| Crystal | Symmetry | System | Functional | E$_{surf}$ [J m⁻²] |
|---|---|---|---|---|
| Sr2Rh12Ru7 | P-6 | (10-10) surface | ML-DFT-r2SCAN | 1.81 |
| gallium phosphide (GaP) | P4$_{2}$/mnm | (100)-oriented surface | ML-r²SCAN+rVV10 | 0.79 |